Formula	Symmetry	System	Functional	Remark	Result
SrGaBi6AsPbO15	P-1	-	ML-r2SCAN	-	ΔE_f -1.53 eV/atom
bcc Cr	-	isolated Pt solute atom	ML-r2SCAN	-	ΔH_sol (elemental solute reference) -0.20 eV
SrCl6F2	P-1	-	ML-r²SCAN+rVV10	-	estimated bandgap 2.19 eV
non-crystalline Hf-Zr-Si-O (cation ratio Hf:Zr:Si = 75:19:6)	-	-	ML-r²SCAN+rVV10	a learned potential made the glass	Young's modulus (Y) 144 GPa